A fitted model's guesses for materials that may not exist (not calculations).

At the ML-r²SCAN+rVV10 level, 89.5ZrO2–10.5Ga2O3 glass (mol%) (remark: a learned potential made the glass) shows a formation energy of -3.39 eV/atom.

According to ML-r²SCAN+rVV10 with HSE06 band edges, the cubic PdAs2(100)/monoclinic Y2SiO5(10-1) contact (remark: this method failed a lab check) has an E_c − E_F at the interface of 2.96 eV.

At the ML-r²SCAN+rVV10 with HSE06 band edges level, a film of tetragonal CuGaS2(110) on tetragonal SrHCl(001) shows a valence band offset E_v(CuGaS2) − E_v(SrHCl) of 1.25 eV.

At the ML model of a learned potential level, amorphous Mg55As45 oxynitride with 33% N shows a mass density (ρ) of 3.63 g/cm³.